Machine-learning estimates, not calculations

compound	theory	remark	work of separation [J/m²]
Pnma SrCaSn(001)/P4/nmm SnO(001) interface	ML-predicted r2SCAN+rVV10	-	0.47
Fm-3m HfB₁₂(110)/Pm-3n Nb₃Sn(110) interface	ML-predicted r2SCAN+rVV10	-	6.09
I4/mcm Pt₃Ge(112)/Pnma CaTiO₃(001) interface	ML-predicted r2SCAN+rVV10	this method failed a lab check: work of separation	1.29
P-62m TaN(10-10) on Fm-3m VN(100)	ML-predicted r2SCAN+rVV10	-	3.62
I4/mmm In(110)/P-6m2 MoC(10-10) interface	ML-predicted r2SCAN+rVV10	-	1.88
Fm-3m PbF2(110) on Fd-3m MgSc2S4(110)	ML-predicted r2SCAN+rVV10	-	0.86
Fm-3m Rh2P(100) on P63mc BeO(0001)A	ML-predicted r2SCAN+rVV10	this method failed a lab check: work of separation	1.36
P2₁/m Nb₂Se₃(10-1)/Fd-3m Ge(111) interface	ML-predicted r2SCAN+rVV10	this method failed a lab check: work of separation	0.89
Im-3m Fe(111) on F-43m ZnSe(111)A	ML-predicted r2SCAN+rVV10	this method failed a lab check: work of separation	1.71
Pm-3n Nb3Ge(111) on I4/mcm Ni2B(110)	ML-predicted r2SCAN+rVV10	-	5.28
P42/mnm TaO2(110) on P-6m2 ZrTe(10-10)	ML-predicted r2SCAN+rVV10	-	0.48
Pnma IrSi(011)/Pm-3m ZrRu(100) interface	ML-predicted r2SCAN+rVV10	-	4.15